Estimated by a model fitted to DFT

Compound	Method	Remark	Work of separation per unit area [J/m^2]
ZrNi3(0001) (P6_3/mmc)/InSe(0001) (R3m)	surrogate r2SCAN+rVV10	this method failed a lab check: work of separation	1.3
HoMg(100) (Pm-3m)/ZrSe3(001) (P2_1/m)	surrogate r2SCAN+rVV10	this method failed a lab check: work of separation	3.3